Machine-learning estimates for possibly hypothetical materials.

According to ML-DFT-r2SCAN, Ru and Lu on each other's sites in Lu15RuW8O48 [P2] (charge: 0) has a total energy change on exchanging the positions of two nearby atoms of 1.83 eV.
At the ML-r2SCAN+rVV10 level, a Sn(100) contact to MoTe2 monolayer shows a rigid work of separation of 0.42 J/m2.